{"compound": "NbGa3–Ge(001) interface", "method": "ML-r2SCAN with HSE06 band edges", "remark": "this method failed a lab check", "electron barrier [eV]": 0.5}
{"compound": "amorphous Sn52Al28Ge20 oxide", "method": "ML-r2SCAN+rVV10", "remark": "a learned potential made the glass", "Young's modulus [GPa]": 127}
{"compound": "LaPd2Bi(1 0 0) slab", "space_group": "No. 59", "method": "ML-r²SCAN", "work function [eV]": 3.6}
{"compound": "BL NiTe", "method": "ML-r2SCAN+rVV10", "remark": "this method failed a lab check", "work of separation [J/m²]": 0.61}
{"compound": "copper tungsten sulfide (Cu2WS4)", "space_group": "No. 112", "system": "(0 0 1) surface plane", "method": "an ML model of the study of adsorption in HSE06 (starting from r2SCAN+rVV10's structures)", "adsorption energy of O by HSE06 [eV]": 2.5}
{"compound": "PbHfxGe1−xO3 (x = 0.25)/CaZrO3 heterojunction (substrate: SrTiO3(001))", "method": "an ML model of a dielectric-dependent hybrid with spin–orbit coupling", "remark": "this method failed a lab check", "electron barrier from the first layer into the second [eV]": 2.1}
{"compound": "W2MoS6", "space_group": "No. 63", "method": "ML-r²SCAN", "remark": "without LO-TO splitting", "top optical phonon [cm⁻¹]": 462}
{"compound": "monolayer SnSe on ZrSiSe", "method": "ML-r2SCAN+rVV10 with HSE06 band edges", "remark": "this method failed a lab check", "electron barrier [eV]": 1.4}